ML estimates for materials that may not exist (not first-principles results)

When PdNi2Ga3Th in No. 1 is calculated with ML-r2SCAN, the absorption of a small sphere in water (400 to 700 nm) is 17 μm²/μm³.

When NaI in No. 225 is calculated with ML-r2SCAN+rVV10 and r2SCAN, the mean longitudinal polar phonon is 22 meV.